# Neural-network predictions (not first-principles results)

Formula & Space group & System & Functional & Result \\
\hline
C2H10BrN & P-1 & - & ML-r2SCAN+rVV10 & valence-band hole effective mass 6.2 mₑ \\
Cs3Sr2CoF9 & P-3m1 & - & ML-r2SCAN+U & valence-band hole effective mass 48 mₑ \\
Ba2CuUO6 & C2 & - & ML-r2SCAN+U & valence-band hole effective mass 2.52 mₑ \\
Li3Sr3Gd5O12 & Pm & - & ML-r²SCAN & valence-band hole effective mass 3.7 mₑ \\
InCrMo2O8 & P-3m1 & - & ML-r2SCAN+U & valence-band hole effective mass 4.9 mₑ \\
Y2InBr7 & Pnma & - & ML-r2SCAN+rVV10 & valence-band hole effective mass 3.14 mₑ \\
Na2ZnH2F2 & C2/m & - & ML-r²SCAN & valence-band hole effective mass 1.83 mₑ \\
Ga4Co6Si3Ge3S24 & P-3m1 & - & ML-r2SCAN+U & valence-band hole effective mass 4.8 mₑ \\
ordered Cd0.5Zn0.5Se & Pmn21 & - & ML-r2SCAN+rVV10 & valence-band hole effective mass 0.68 mₑ \\
BaNd2NiO5 & Immm & - & ML-r2SCAN+U & valence-band hole effective mass 1.87 mₑ \\
Cs2NaVBr6 & P-1 & - & ML-r2SCAN+U+rVV10 & valence-band hole effective mass 7.5 mₑ \\
TlGaHfCl6 & P-31c & - & ML-r2SCAN+U & valence-band hole effective mass 1.77 mₑ \\
LaScO3 & Pm-3m & carriers: holes & ML-HSE06 with spin-orbit coupling where it matters, averaged at 300 K, over all directions & direction-averaged hole mass from HSE06 1.32 mₑ \\
Ag2ZnS2 & Ibam & - & ML-r2SCAN+rVV10 & valence-band hole effective mass 0.73 mₑ \\
Sr2BiScO6 & R-3m & - & ML-r²SCAN & valence-band hole effective mass 2.14 mₑ \\
Se16H4Cl10N4 & P-1 & - & ML-r2SCAN+rVV10 & valence-band hole effective mass 4.5 mₑ \\